Surrogate-model predictions

crystal, theory, remark, W_sep [J/m2]
Cmcm Pd3Te2(110) on Fm-3m Co2MnSi(111), ML-estimated r2SCAN+rVV10, -, 3.18
Zr3GeO8(001) deposited on BaHBr(001), ML-estimated r2SCAN+rVV10, -, 0.35
RbGeI3(100) deposited on SrSnO3(010), ML-estimated r2SCAN+rVV10, -, 0.83
HoS(100) deposited on Cu2CdSnS4(001), ML-estimated r2SCAN+rVV10, this method failed a lab check: work of separation, 1.29
Ni3S2(10-11) deposited on Al4C3(0001), ML-estimated r2SCAN+rVV10, this method failed a lab check: work of separation, 1.06
V2AlC(10-10) deposited on Mg2Ge(110), ML-estimated r2SCAN+rVV10, this method failed a lab check: work of separation, 1.55
MgTe(10-10) deposited on HfSe2(0001), ML-estimated r2SCAN+rVV10, -, 0.22
Ca(111) coating on WSi-terminated W5Si3-structured W5Si3(110), ML-estimated r2SCAN+rVV10, "this method has passed no lab check, and failed one on pairs that react", 2.49
Ce(001) coating on rock salt-structured BaO(110), ML-estimated r2SCAN+rVV10, this method failed a lab check: a work of adhesion's change between two substrates, 1.6
Cmmm Nb5B6(010) on P21/c Ag2SiS3(001), ML-estimated r2SCAN+rVV10, this method failed a lab check: work of separation, 2.12
P63/mmc Nb2AlC(0001) on R-3m PtTe(0001), ML-estimated r2SCAN+rVV10, -, 2.76
LiPb(11-20) deposited on Mo5Si3(101), ML-estimated r2SCAN+rVV10, -, 1.8
P-6m2 TaN(10-10) on Fd-3m C(111), ML-estimated r2SCAN+rVV10, this method failed a lab check: work of separation, 3.05
Ag(111) deposited on SrO(100), ML-estimated r2SCAN+rVV10, this method failed a lab check: work of separation, 0.72
K2PtS2(011) deposited on perovskite CaSnO3(010), ML-estimated r2SCAN+rVV10, -, 0.63
β-W(100) deposited on Nd2O3(01-11), ML-estimated r2SCAN+rVV10, this method failed a lab check: work of separation, 2.11
Nb3B4(001) deposited on TmMg(110), ML-estimated r2SCAN+rVV10, -, 3.39
Cu6Sn5(001) deposited on Hf3Te2(001), ML-estimated r2SCAN+rVV10, -, 0.62